Crystal & Functional & Remark & Formation energy [eV per atom] \\
\hline
amorphous Co42Si40B18 at 2.308 g/cm³ & ML-r2SCAN+rVV10 & a learned potential made the glass & 0.00 \\
Ni-Zn-Si glass (12 at.% Zn and 11 at.% Si, balance Ni) & ML-DFT-r2SCAN & a learned potential made the glass & -0.12 \\
amorphous Se-Al-Ga (16 at.% Al and 15 at.% Ga, balance Se) & ML-r2SCAN+rVV10 & a learned potential made the glass & -0.51 \\
amorphous Te-Se-Sb (40 at.% Se and 9 at.% Sb, balance Te) & ML-r2SCAN+rVV10 & a learned potential made the glass & 0.05 \\
amorphous Se-Te-Ge (34 at.% Te and 23 at.% Ge, balance Se) & ML-r2SCAN+rVV10 & a learned potential made the glass & -0.07 \\
amorphous SiN$_{1.857}$ (density 2.426 g/cm³) & ML-r2SCAN+rVV10 & a learned potential made the glass & -0.80 \\
amorphous Hf78Ti22 oxide & ML-r2SCAN+rVV10 & a learned potential made the glass & -3.65 \\
amorphous As16Ge10Se74 & ML-r2SCAN+rVV10 & a learned potential made the glass & -0.05 \\